Properties predicted by machine learning for materials that may not exist

Q: What does ML-r2SCAN+rVV10 with HSE06 band edges give for Fm-3m Ag(100) on Pnma MoO3(100) (remark: this method failed a lab check)?
A: The electron injection barrier is 0.27 eV.

Task: estimate the ML-r2SCAN+rVV10 with HSE06 band edges result for tetragonal Mo2N(001) on cubic ZnSe(110) (remark: this method failed a lab check).
Answer: electron injection barrier 0.68 eV

Q: What does ML-r2SCAN+rVV10 with HSE06 band edges give for cubic TiIr3(110) on InSe(0001) (P6_3/mmc) (remark: this method failed a lab check)?
A: The electron injection barrier is 0.38 eV.

Q: What does ML-r2SCAN+rVV10 with HSE06 band edges give for orthorhombic NiGe(001) on monoclinic ZrS3(001) (remark: this method failed a lab check)?
A: The electron injection barrier is 0.26 eV.

Q: What does ML-r2SCAN+rVV10 with HSE06 band edges give for tetragonal MoSi2(101) on cubic Cu3TaS4(100) (remark: this method failed a lab check)?
A: The electron injection barrier is 1.36 eV.

Task: estimate the ML-r2SCAN+rVV10 with HSE06 band edges result for tetragonal Zr3Te(100) on trigonal Ag2BaS2(0001) (remark: this method failed a lab check).
Answer: electron injection barrier 0.09 eV

Q: What does ML-r2SCAN+rVV10 with HSE06 band edges give for tetragonal NbP(001) on rhombohedral GeSb2Te4(0001) (remark: this method failed a lab check)?
A: The electron injection barrier is 0.00 eV.

Q: What does ML-r2SCAN+rVV10 with HSE06 band edges give for monoclinic Ta2Se3(10-1) on orthorhombic CaSO4(001) (remark: this method failed a lab check)?
A: The electron injection barrier is 4.35 eV.

Task: estimate the ML-r2SCAN+rVV10 with HSE06 band edges result for I4/mmm MoSi2(001) on Pnma Sb2S3(100) (remark: this method failed a lab check).
Answer: electron injection barrier 0.63 eV

Task: estimate the ML-r2SCAN+rVV10 with HSE06 band edges result for cubic ZrC(100) on chalcopyrite AgAlTe2(101), coincidence cell 2 (remark: this method failed a lab check).
Answer: electron injection barrier 1.36 eV

Q: What does ML-r2SCAN+rVV10 with HSE06 band edges give for CrB-type NiB(010) on cubic Na2S(110), coincidence cell 3 (remark: this method failed a lab check)?
A: The electron injection barrier is 1.14 eV.

Q: What does ML-r2SCAN+rVV10 with HSE06 band edges give for face-centered cubic Au(100) on ε-GaSe(0001) (remark: this method failed a lab check)?
A: The electron injection barrier is 0.67 eV.

Task: estimate the ML-r2SCAN+rVV10 with HSE06 band edges result for fcc Cu(111) on α-CaF2(111) (remark: this method failed a lab check).
Answer: electron injection barrier 3.76 eV

Task: estimate the ML-r2SCAN+rVV10 with HSE06 band edges result for P63/mcm Ti5Si3(10-10) on C2/c SrSiO3(11-1) (remark: this method failed a lab check).
Answer: electron injection barrier 1.07 eV

Q: What does ML-r2SCAN+rVV10 with HSE06 band edges give for tetragonal NbAs(001) on hexagonal AlN(10-10), coincidence cell 2 (remark: this method failed a lab check)?
A: The electron injection barrier is 2.60 eV.

Task: estimate the ML-r2SCAN+rVV10 with HSE06 band edges result for I4/mmm In(101) on I-42m Cu2CdSnS4(001) (remark: this method failed a lab check).
Answer: electron injection barrier 0.03 eV